Rough figures, taken from calculations and perturbed at random

At the approximate hybrid DFT (HSE06) level, Ge on Y's site next to N on O's site in cubic Y2O3 [Ia-3] (remark: Ge_Y–N_O(+5) may not be converged) shows a transition level above valence band (+5/+4) of 0.46 eV. According to approximate hybrid DFT (HSE06), Mg_Zr in monoclinic zirconium oxide (remark: the host may rearrange around Mg_Zr(+2); the host may rearrange around Mg_Zr(+1)) has a transition level above valence band (+2/+1) of 0.03 eV. At the approximate hybrid DFT (HSE06) level, Ti_Hf in hafnium orthosilicate [I4_1/amd, #141] shows a transition level above valence band (+1/0) of 0.14 eV. At the approximate hybrid DFT (HSE06) level, Va_Zn-Va_Zn in zinc telluride (remark: the host may rearrange around v_Zn–v_Zn(0); v_Zn–v_Zn can rearrange into a lower defect) shows a transition level above valence band (0/-2) of 0.41 eV. At the approximate hybrid DFT (HSE06) level, N_O-F_O in rhombohedral lanthanum aluminum oxide (remark: the host may rearrange around F_O–N_O(+3); the host may rearrange around F_O–N_O(+2)) shows a transition level above valence band (+3/+2) of 1.15 eV. At the approximate hybrid DFT (HSE06) level, W_Hf in polar orthorhombic hafnium dioxide [Pca2_1, #29] shows a transition level above valence band (+2/+1) of 2.91 eV. At the approximate hybrid DFT (HSE06) level, Ge on Si's site next to interstitial Cl in diamond cubic Si [Fd-3m] (remark: at or just beyond a band edge in HSE06) shows a transition level above valence band (0/-1) of 1.38 eV. According to approximate hybrid DFT (HSE06), C on N's site next to Si on B's site in BN [F-43m] has a transition level above valence band (+1/0) of 0.74 eV. According to approximate hybrid DFT (HSE06), N_O-Al_In in bixbyite indium sesquioxide has a transition level above valence band (+1/0) of 1.82 eV. According to approximate hybrid DFT (HSE06), Cu on Ga's site next to Sn on Ga's site in zinc-blende GaAs [F-43m] has a transition level above valence band (0/-1) of -0.47 eV. At the approximate hybrid DFT (HSE06) level, H_i-O_P in gallium(III) phosphide shows a transition level above valence band (+2/0) of 0.81 eV. At the approximate hybrid DFT (HSE06) level, C_i-P_Si in 4H-carborundum shows a transition level above valence band (0/-1) of 2.34 eV. According to approximate hybrid DFT (HSE06), Va_N-Ti_Si in beta-trisilicon tetranitride has a transition level above valence band (-1/-2) of 3.57 eV.